| crystal | functional | remark | result |
|---|---|---|---|
| amorphous Sr-Si-Ti-O-N (cation ratio Sr:Si:Ti = 48:39:13, N/(N+O) = 0.37) | ML-HSE06 | a learned potential made the glass | estimated electronic gap counting tail states 3.50 eV |
| amorphous Ge–Si–Te–Se (50 at.% Ge, 7 at.% Si, 9 at.% Te and 34 at.% Se) | ML-HSE06 | a learned potential made the glass | estimated band gap excluding tail states 1.61 eV |